Machine-learning estimates, not calculations

We ran estimated r2SCAN+rVV10 on Pm-3m BaMoO3(100) on I4/mmm Ca4P2O(001) (remark: this method failed a lab check: work of separation) and found that its work of separation is 1.81 J/m².
When I41/amd YSi2(103) with a Fm-3m ZrC(100) overlayer is calculated with estimated r2SCAN+rVV10, the work of separation is 1.96 J/m².
We ran estimated r2SCAN+rVV10 on Pnma CoB(110) with a Cmcm NiB(110) overlayer and found that its work of separation is 4.8 J/m².
We ran estimated r2SCAN+rVV10 on Fd-3m Ge(110) with an Im-3m Cr(100) overlayer (remark: this method failed a lab check: work of separation) and found that its work of separation is 2.75 J/m².
When C2/c Ba2ZnO3(001) with a Pm-3m ZrRu(100) overlayer is calculated with estimated r2SCAN+rVV10 (remark: this method failed a lab check: work of separation), the work of separation is 1.7 J/m².
When Fd-3m La2Zr2O7(110) with a Pm-3m ScPd3(110) overlayer is calculated with estimated r2SCAN+rVV10 (remark: this method failed a lab check: work of separation), the work of separation is 1.42 J/m².
When Cmcm InPO4(001) with a P63/mmc NiSb(10-10) overlayer is calculated with estimated r2SCAN+rVV10 (remark: this method failed a lab check: work of separation), the work of separation is 1.03 J/m².
We ran estimated r2SCAN+rVV10 on Pnma YCuS2(100) on P42/mnm GeO2(110) and found that its work of separation is 1.52 J/m².
When P63/mmc Ta2AlC(0001) on P63/mmc Ru(10-11) is calculated with estimated r2SCAN+rVV10, the work of separation is 6.56 J/m².
We ran estimated r2SCAN+rVV10 on Cmc21 BaZnF4(010) with a Pm-3m TbZn(110) overlayer (remark: this method failed a lab check: work of separation) and found that its work of separation is 0.92 J/m².
We ran estimated r2SCAN+rVV10 on P213 RhSi(100) on P6422 TaSi2(10-11) and found that its work of separation is 3.37 J/m².
When P21/c Pd7Se2(10-1) with a Pm-3m YMg(100) overlayer is calculated with estimated r2SCAN+rVV10, the work of separation is 4.35 J/m².
When I-42d MgSiAs2(101) with a F-43m NiMnSb(110) overlayer is calculated with estimated r2SCAN+rVV10 (remark: this method failed a lab check: work of separation), the work of separation is 1.38 J/m².
When the orthorhombic perovskite-structured LaGaO3(010)–NiAl(110) interface is calculated with estimated r2SCAN+rVV10 (remark: this method failed a lab check: a work of adhesion's change between two substrates), the work of separation is 2.02 J/m².
We ran estimated r2SCAN+rVV10 on Fm-3m Rb2Se(110) with a Pnma PtSi(101) overlayer (remark: this method failed a lab check: work of separation) and found that its work of separation is 0.95 J/m².
When Pm-3m PrMg(110) on Cmcm ScSi(010) is calculated with estimated r2SCAN+rVV10, the work of separation is 1.64 J/m².
We ran estimated r2SCAN+rVV10 on P63/mmc Co(10-10) with a Pbam Ru5Si3(110) overlayer and found that its work of separation is 4.46 J/m².
We ran estimated r2SCAN+rVV10 on P63/mmc ZrNi3(10-11) on I41/a CaMoO4(101) (remark: this method failed a lab check: work of separation) and found that its work of separation is 2.02 J/m².
We ran estimated r2SCAN+rVV10 on Fm-3m PaN(111) on I4/mcm Hf2Si(211) and found that its work of separation is 3.2 J/m².
We ran estimated r2SCAN+rVV10 on Fm-3m NaI(110) with an I4/mmm TiGa3(001) overlayer (remark: this method failed a lab check: work of separation) and found that its work of separation is 0.62 J/m².
We ran estimated r2SCAN+rVV10 on P63/mmc RhTe(10-10) on Pnma CsPbBr3(010) (remark: this method failed a lab check: work of separation) and found that its work of separation is 0.28 J/m².
We ran estimated r2SCAN+rVV10 on Cmcm BaPdS2(010) with a P63mc CdS(11-20) overlayer and found that its work of separation is 0.49 J/m².
When Fm-3m HfO2(110) with an I4/mmm TiAl3(112) overlayer is calculated with estimated r2SCAN+rVV10 (remark: this method failed a lab check: work of separation), the work of separation is 1.54 J/m².
We ran estimated r2SCAN+rVV10 on Pm-3m ZrRh3(110) with a Pm-3m CuAu3(110) overlayer and found that its work of separation is 4.2 J/m².